Crystal & Symmetry & System & Theory & Remark & Result \\
\hline
P4/nmm ThOTe(001) on Pnma YAlO3(100) & - & - & ML-r²SCAN+rVV10 & this method failed a lab check & ideal work of separation 0.42 J m-2 \\
Lu$_2$SrO$_4$ & Fd-3m, no. 227 & O self-interstitial (O$_{\mathrm{i}}$) & ML-HSE06 & further charges may be stable & (0/+) donor level above the valence band 0.45 eV \\